Estimated by a model fitted to DFT

crystal  space group  case  method  result
beta-Ga2O3  C2/m  Y on Ga's site next to interstitial Ni  ML-estimated HSE06  pairing energy (isolated defects minus complex) for Fermi level in the middle of the gap 0.04 eV
wurtzite ZnO  No. 186  complex formed by indium on the zinc site and strontium on the zinc site (In_Zn–Sr_Zn)  ML-estimated HSE06  pairing energy (isolated defects minus complex) for In_Zn^+1 + Sr_Zn^0 → (In_Zn–Sr_Zn)^+1 -0.03 eV
alpha-SnO  No. 129  complex formed by beryllium on the tin site and carbon on the oxygen site (Be_Sn–C_O)  estimated HSE06  pairing energy (isolated defects minus complex) for Fermi level at the conduction band minimum 1.25 eV
4H-SiC  -  complex formed by germanium on the silicon site and interstitial cobalt (Ge_Si–Co_i)  ML-HSE06  pairing energy (isolated defects minus complex) for Ge_Si^0 + Co_i^+2 → (Ge_Si–Co_i)^+2 -0.09 eV
CuAu-I ordered InGaAs2  P-4m2  F on As's site next to Sn on In's site, an ordered alloy  ML-HSE06  pairing energy (isolated defects minus complex) for neutral defects 0.54 eV
monoclinic HfO2  No. 14  complex formed by tungsten on the hafnium site and interstitial nickel (W_Hf–Ni_i)  ML-HSE06  pairing energy (isolated defects minus complex) for W_Hf^+1 + Ni_i^+1 → (W_Hf–Ni_i)^+2 0.2 eV
zinc-blende ZnSe  No. 216  complex formed by interstitial beryllium and interstitial chlorine (Be_i–Cl_i)  ML-predicted HSE06  pairing energy (isolated defects minus complex) for Be_i^+2 + Cl_i^-1 → (Be_i–Cl_i)^+1 1.21 eV
periclase (MgO)  -  complex formed by zinc on the magnesium site and interstitial vanadium  ML-estimated HSE06  pairing energy (isolated defects minus complex) for neutral defects 0.92 eV
fluorite CaF2  -  complex formed by potassium on the calcium site and scandium on the calcium site (K_Ca–Sc_Ca)  surrogate HSE06  pairing energy (isolated defects minus complex) for neutral defects 7.47 eV
diamond-cubic Ge  Fd-3m  Br on Ge's site next to S on Ge's site  surrogate HSE06  pairing energy (isolated defects minus complex) for neutral defects 0.99 eV
zinc-blende GaAs  No. 216  complex formed by chlorine on the arsenic site and silicon on the gallium site (Cl_As–Si_Ga)  ML-estimated HSE06  pairing energy (isolated defects minus complex) for Cl_As^0 + Si_Ga^+1 → (Cl_As–Si_Ga)^+1 0.35 eV
alpha-Al2O3  R-3c  As on O's site next to N on O's site  ML-predicted HSE06  pairing energy (isolated defects minus complex) for Fermi level at the conduction band minimum -0.3 eV
ZB InP  -  complex formed by germanium on the indium site and an indium monovacancy (Ge_In–V_In)  surrogate HSE06  pairing energy (isolated defects minus complex) for Ge_In^+1 + V_In^0 → (Ge_In–V_In)^+1 0.08 eV
alpha-quartz SiO2  -  complex formed by arsenic on the silicon site and interstitial sodium (As_Si–Na_i)  ML-estimated HSE06  pairing energy (isolated defects minus complex) for As_Si^-1 + Na_i^+1 → (As_Si–Na_i)^0 1.65 eV
rutile SnO2  No. 136  complex formed by fluorine on the oxygen site and sodium on the tin site (F_O–Na_Sn)  surrogate HSE06  pairing energy (isolated defects minus complex) for F_O^+1 + Na_Sn^+1 → (F_O–Na_Sn)^+2 0.7 eV
Cu2O  Pn-3m  P on Cu's site next to interstitial O  surrogate HSE06  pairing energy (isolated defects minus complex) for Fermi level at the conduction band minimum 1.12 eV
ordered Hf0.5Zr0.5O2  No. 7  complex formed by lutetium on the zirconium site and silicon on the oxygen site (Lu_Zr–Si_O), compositionally ordered alloy  surrogate HSE06  pairing energy (isolated defects minus complex) for Fermi level at the host's own trapped hole's level 0.95 eV
cubic diamond (C)  -  complex formed by substitutional beryllium and substitutional sodium (Be_C–Na_C)  ML-predicted HSE06  pairing energy (isolated defects minus complex) for Be_C^-2 + Na_C^-1 → (Be_C–Na_C)^-3 2 eV
anatase TiO2  -  complex formed by calcium on the titanium site and fluorine on the oxygen site (Ca_Ti–F_O)  surrogate HSE06  pairing energy (isolated defects minus complex) for Fermi level at the conduction band minimum 0.39 eV
wurtzite GaN  -  complex formed by iron on the gallium site and interstitial cobalt (Fe_Ga–Co_i)  estimated HSE06  pairing energy (isolated defects minus complex) for neutral defects 1.52 eV
2H-MoS2  P63/mmc  Ga on Mo's site next to a vacancy of S  ML-HSE06  pairing energy (isolated defects minus complex) for Ga_Mo^0 + V_S^0 → (Ga_Mo–V_S)^0 1.18 eV
w-AlN  -  complex formed by arsenic on the aluminum site and lithium on the aluminum site (As_Al–Li_Al)  ML-estimated HSE06  pairing energy (isolated defects minus complex) for Fermi level at the conduction band minimum -0.86 eV
cubic Sc2O3  No. 206  complex formed by aluminum on the scandium site and bromine on the oxygen site (Al_Sc–Br_O)  ML-estimated HSE06  pairing energy (isolated defects minus complex) for neutral defects 1 eV
alpha-quartz GeO2  P3121  B on Ge's site next to Nb on Ge's site  ML-estimated HSE06  pairing energy (isolated defects minus complex) for B_Ge^-1 + Nb_Ge^+1 → (B_Ge–Nb_Ge)^0 1.04 eV
c-In2O3  -  complex formed by strontium on the indium site and an indium monovacancy (Sr_In–V_In)  ML-estimated HSE06  pairing energy (isolated defects minus complex) for Fermi level in the middle of the gap 1.09 eV
monoclinic ZrO2  -  complex formed by cadmium on the zirconium site and scandium on the zirconium site (Cd_Zr–Sc_Zr)  surrogate HSE06  pairing energy (isolated defects minus complex) for neutral defects 0.78 eV
rhombohedral LaAlO3  No. 167  complex formed by carbon on the lanthanum site and magnesium on the aluminum site (C_La–Mg_Al)  surrogate HSE06  pairing energy (isolated defects minus complex) for Fermi level at the conduction band minimum -0.31 eV
2H-WS2  -  complex formed by germanium on the tungsten site and magnesium on the tungsten site (Ge_W–Mg_W)  ML-predicted HSE06  pairing energy (isolated defects minus complex) for Ge_W^-1 + Mg_W^-2 → (Ge_W–Mg_W)^-3 -0.5 eV
zinc-blende BN  -  complex formed by sodium on the boron site and interstitial fluorine (Na_B–F_i)  ML-HSE06  pairing energy (isolated defects minus complex) for Na_B^0 + F_i^0 → (Na_B–F_i)^0 2.81 eV
diamond cubic Si  -  complex formed by interstitial lithium and interstitial lithium (Li_i–Li_i)  ML-estimated HSE06  pairing energy (isolated defects minus complex) for neutral defects -0.03 eV
cubic Y2O3  Ia-3  Cl on O's site next to Li on Y's site  estimated HSE06  pairing energy (isolated defects minus complex) for Cl_O^+1 + Li_Y^+1 → (Cl_O–Li_Y)^+2 1.69 eV
β-Si3N4  -  complex formed by niobium on the silicon site and interstitial oxygen (Nb_Si–O_i)  estimated HSE06  pairing energy (isolated defects minus complex) for Nb_Si^0 + O_i^-2 → (Nb_Si–O_i)^-2 1.08 eV